* Pb2TeO6 (11-22) surface (P-31c, #163): ML-r2SCAN+rVV10 specific surface energy 0.7 J/m^2
* NiCuP2S6 homobilayer: ML-r2SCAN+rVV10 (remark: this method failed a lab check) energy per unit area required to separate the layers 0.27 J/m^2